Rough figures, taken from calculations and perturbed at random

* monoclinic hafnia, $\mathrm{Nb_{Hf}}$–$\mathrm{Sc_{Hf}}$: approximate hybrid DFT (HSE06) transition level above valence band (0/-1) 3.73 eV